Task: estimate the ML-r²SCAN+rVV10 result for RhSi(100) deposited on Ba2ZnSb2(011) (remark: this method failed a lab check).
Answer: work of separation 1.23 J m-2